Reminder to self: ML-estimated fundamental gap of Zn₀.₁₁Cu₀.₈₉CrFeO₄ = 1.53 electron volts.